Estimated by a model fitted to DFT

* P63/m Nb3Se4(10-10)/P-3m1 La2O3(0001) junction: ML-predicted r2SCAN+rVV10 (remark: this method failed a lab check: work of separation) work of separation 1.16 J/m²
* Fm-3m ScAs(100)/Pm-3m TaIr3(111) junction: ML-predicted r2SCAN+rVV10 work of separation 2.78 J/m²
* P-3m1 Sc2C(01-11)/Cmcm Nb2B3(010) junction: ML-predicted r2SCAN+rVV10 work of separation 4.12 J/m²
* Pnma PtGe(011) on Im-3m Ta(110): ML-predicted r2SCAN+rVV10 work of separation 3.68 J/m²
* Cu(001)/Mo2N(100) (anti-anatase structure): ML-predicted r2SCAN+rVV10 (remark: this method has passed no lab check, and failed one on pairs that react) work of separation 2.96 J/m²
* P4/nmm HfSiS(001)/P63/mmc AlTi4N3(0001) junction: ML-predicted r2SCAN+rVV10 work of separation 3.08 J/m²
* Pnma CaZrO3(001)/Fd-3m Mg2GeO4(110) junction: ML-predicted r2SCAN+rVV10 work of separation 2.99 J/m²
* Fm-3m Cu(100) on I-42m Cu2ZnGeS4(001): ML-predicted r2SCAN+rVV10 (remark: this method failed a lab check: work of separation) work of separation 1.25 J/m²
* Cu3Au(111) on Ta2O5(111) (B-type pentoxide structure): ML-predicted r2SCAN+rVV10 (remark: this method failed a lab check: a work of adhesion's change between two substrates) work of separation 0.85 J/m²
* P-6m2 MoP(10-10)/Fd-3m LaMg2(111) junction: ML-predicted r2SCAN+rVV10 work of separation 3.12 J/m²
* Cmcm HfSi2(021)/P42/nmc HfO2(100) junction: ML-predicted r2SCAN+rVV10 (remark: this method failed a lab check: work of separation) work of separation 1.1 J/m²
* P63/mmc Tm(10-11)/Pnma YF3(010) junction: ML-predicted r2SCAN+rVV10 (remark: this method failed a lab check: work of separation) work of separation 1.22 J/m²
* I-42d AgInTe2(110)/R-3m KLaS2(10-14) junction: ML-predicted r2SCAN+rVV10 work of separation 0.43 J/m²
* R-3m RbHoSe2(10-14) on Fm-3m Li2Se(110): ML-predicted r2SCAN+rVV10 work of separation 0.56 J/m²
* Cmcm La3TaO7(001)/R3m GeTe(11-20) junction: ML-predicted r2SCAN+rVV10 work of separation 0.76 J/m²
* P41212 Ti5Si4(100)/P-3m1 Sm2O2S(0001) junction: ML-predicted r2SCAN+rVV10 (remark: this method failed a lab check: work of separation) work of separation 2.16 J/m²
* Ti(0001)/Ta2Si(112) (CuAl2 structure): ML-predicted r2SCAN+rVV10 (remark: this method has passed no lab check, and failed one on pairs that react) work of separation 4.65 J/m²
* Os(0001) on LiGaO2(100) (β-NaFeO2 structure): ML-predicted r2SCAN+rVV10 (remark: this method failed a lab check: a work of adhesion's change between two substrates) work of separation 2.02 J/m²
* P4/mmm FePt(001) on I4/mmm TaNi2(112): ML-predicted r2SCAN+rVV10 work of separation 5.03 J/m²
* Fm-3m Co(100)/P6/mmm ZrB2(0001) junction: ML-predicted r2SCAN+rVV10 work of separation 5.14 J/m²
* Immm Rb2PtS2(001)/P-3m1 MgCl2(0001) junction: ML-predicted r2SCAN+rVV10 work of separation 0.23 J/m²
* I4/mmm In(110)/Fm-3m ThN(100) junction: ML-predicted r2SCAN+rVV10 work of separation 1.49 J/m²
* F-43m ZnS(110)/Pnma Sr2Si(010) junction: ML-predicted r2SCAN+rVV10 work of separation 1.23 J/m²
* P42/nmc HfO2(001)/Cmc21 Gd3GaO6(110) junction: ML-predicted r2SCAN+rVV10 work of separation 1.69 J/m²